Output of a DFT surrogate for real and hypothetical materials (not simulated directly):

ML-r²SCAN+rVV10 with HSE06 band edges gives the cubic SrHg (100)/SmN (100) (Fm-3m) interface (remark: this method failed a lab check; 4f levels left out) an electron injection barrier of -0.21 eV. ML-r²SCAN+rVV10 with HSE06 band edges gives the hexagonal Zr (10-10)/rhombohedral MoS2 (0001) interface (remark: this method failed a lab check) an electron injection barrier of 0.64 eV. ML-r²SCAN+rVV10 with HSE06 band edges predicts that Pbam Ru5Si3(010) on C2/m Al2O3(100) (remark: this method failed a lab check) has an electron injection barrier of 2.58 eV. ML-r²SCAN+rVV10 with HSE06 band edges gives the tetragonal CoSn2 (101)/wurtzite-derived Zn2PN3 (100) interface (remark: this method failed a lab check) an electron injection barrier of 2.29 eV.